Surrogate-model predictions

| formula | theory | remark | work of separation [J/m^2] |
|---|---|---|---|
| P63mc CdBr2(0001) on F-43m ZnS(111)B | ML-estimated r²SCAN+rVV10 | - | 0.24 |
| Pm-3m Ba3SnO(100) on P63/mmc WS2(0001) | ML-estimated r²SCAN+rVV10 | this method failed a lab check: work of separation | 1.2 |
| Im-3m Li(111) on Pmc21 AlGaN2(100) [wurtzite (11-20)] | ML-estimated r²SCAN+rVV10 | this method failed a lab check: work of separation | 1.89 |
| rhombohedral Sr3P2O8(0001)/trigonal BaMg2Bi2(0001) interface | ML-estimated r²SCAN+rVV10 | - | 0.71 |
| P6/mmm NdGa2(0001) on P-6m2 GaSe(0001) | ML-estimated r²SCAN+rVV10 | this method failed a lab check: work of separation | 1.33 |
| cubic LiF(100)/cubic Cu3NbSe4(100) interface | ML-estimated r²SCAN+rVV10 | - | 0.44 |
| tetragonal TiAl(001)/monoclinic BiSe2(10-1) interface | ML-estimated r²SCAN+rVV10 | this method failed a lab check: work of separation | 3.79 |
| cubic MgCu2(111)/cubic ZnCr2O4(100) interface | ML-estimated r²SCAN+rVV10 | this method failed a lab check: work of separation | 2.75 |